Approximate values from a learned model for real and hypothetical materials

[ML-GW (G0W0@r²SCAN)] KNaN₂O₆ [P2₁]: estimated band gap = 7.93 eV